Compound & Space group & Case & Method & Remark & Result \\
\hline
monolayer antimonene on Re(10-10) & - & - & ML-r2SCAN+rVV10 with HSE06 band edges & this method failed a lab check & Schottky barrier to the conduction band 0.99 eV \\
Ta(110)/YF3(010) stack & - & - & ML-r2SCAN+rVV10 with HSE06 band edges & - & Schottky barrier to the conduction band 3.37 eV \\
HfNbO4 & C2/m & interstitial oxygen (O_i) diffusion, ion charge: -2, path: the easiest & ML-r2SCAN on a learned potential's paths & - & diffusion energy barrier 0.72 eV \\
Mg3Os4Ir2 & Pm-3m & - & ML-r2SCAN+rVV10 & - & formation energy 0.02 eV atom⁻¹ \\
ScGe2Ga2 & P4/mbm & - & ML-DFT-r2SCAN & - & formation energy -0.20 eV atom⁻¹ \\
Cs5Pb2Cl9 & P-1 & - & ML-DFT-r2SCAN & - & predicted electronic band gap 3.93 eV \\
Ga(010)/Ni2Si(100) stack & - & - & ML-r2SCAN+rVV10 & this method failed a lab check & separation work 2.67 J m⁻² \\
SrSiP2WO11 & P-1 & - & ML-DFT-r2SCAN & - & average lattice thermal conductivity κL at 300 K without isotope scattering (Boltzmann transport equation, r2SCAN) 2.44 W m-1 K-1 \\